Machine-learning estimates, not calculations

Formula & Space group & System & Theory & Migration barrier [eV] \\
\hline
3C-silicon carbide & - & Cl–vacancy pair moving on the Si sublattice, q = +1 & surrogate DFT-r2SCAN & 6.05 \\
Al2O3 & C2/m & Ta migration by the interstitial mechanism, θ-phase, charge +1 & surrogate DFT-r2SCAN & 1.05 \\
Cu2O & Pn-3m & B migration by the interstitial mechanism, cuprite, charge -1 & surrogate DFT-HSE06 & 1.22 \\
CdTe & F-43m & Cr migration by the interstitial mechanism, zinc-blende, charge 0 & surrogate DFT-r2SCAN & 0.58 \\